Estimates for ideal, clean interfaces

Q: What does ML-r²SCAN+rVV10 give for the Ibam V<sub>6</sub>Si<sub>5</sub> (011)/P6<sub>3</sub>/mmc Co (10-10) interface?
A: The W<sub>sep</sub> is 4.19 J/m².